Output of a DFT surrogate for materials that may not exist (not simulated directly):

When the (112) surface plane of tetragonal Co4S (P-421c) is calculated with an ML model of the study of adsorption in HSE06+D4 (starting from r2SCAN+rVV10's structures), the ΔE_ads(CO) at the HSE06-D4 level is -2.1 eV.

We ran ML-r2SCAN with hybrid band edges on the a-Hf0.5Mg0.5O1.09N0.27/4H-SiC interface (remark: a learned potential made the glass; this method failed a lab check) and found that its ΔE_c (Hf0.5Mg0.5O1.09N0.27 relative to 4H-SiC) is 0.3 eV.

We ran ML-r2SCAN on the (112) surface plane of orthorhombic Cr2N (dichromium nitride) (Pnma) and found that its E_vac − E_F is 4.3 eV.

We ran ML-HSE06 on the (011) surface of NaPr(SO4)2 (P-1) (from the bulk band edges) (remark: 4f levels left out) and found that its ionization potential (IP) is 8.5 eV.

When P-3m1 HfS2(0001) on P4/nmm PrOI(001) is calculated with ML-r2SCAN+rVV10 (remark: this method failed a lab check), the separation work is 0.2 J/m2.

When cubic AgCl (100) on top of face-centered cubic Pt (100) is calculated with ML-r2SCAN+rVV10 (remark: this method failed a lab check), the separation work is 1.6 J/m2.

When the (101) surface plane of orthorhombic Mg2OSe (Pmmn) is calculated with ML-r2SCAN, the surface energy γ is 0.7 J/m2.

When non-crystalline Y2O3-La2O3-HfO2 (molar ratio 51.5:42.7:5.8) is calculated with ML-r2SCAN+rVV10 (remark: a learned potential made the glass), the E is 93 GPa.